# Values estimated by a neural network for materials that may not exist

ML-r²SCAN+U+rVV10 gives FeGe2At4H2Br5 (space group C2/c) a bulk modulus of 13 GPa.

ML-DFT-LDA gives the (110) surface of Heusler Pd2HfGa a surface energy of 1.7 J/m2.

ML-r²SCAN with HSE06's shift gives amorphous Si58Sr31Zn11 oxynitride with 50% N (remark: a learned potential made the glass; this method failed a lab check) a predicted Tauc gap of 4.2 eV.

an ML model of the study of adsorption in HSE06 (starting from r²SCAN+rVV10's structures) predicts that the (10-10) surface of As1 Ni2 Te2 (space group #194) has an adsorption energy of S by HSE06 of 0.0 eV.

ML-r²SCAN+rVV10 gives ordered Sr0.375Ca2.625Cd2O5 (space group #71) a shear modulus of 64 GPa.

ML-r²SCAN on a learned potential's paths gives interstitial Al (Al(i)) diffusion in Al3 C1 Zr3 (space group #227) (path: the easiest) a migration barrier of 0.8 eV.

ML-r²SCAN+rVV10 gives C6H10O5 (space group C2) a mean electron mass of 6 m_e.

ML-r2SCAN meta-GGA predicts that the a-HfSiO4/Sb3Al interface (remark: a learned potential made the glass; this method failed a lab check) has an effective work function of 4.2 eV.